Surrogate-model predictions

We ran estimated r2SCAN+rVV10 on the Bi (0001)–RhSi (110) (FeSi type) interface (remark: this method has passed no lab check, and failed one on pairs that react) and found that its work of separation is 0.9 J/m².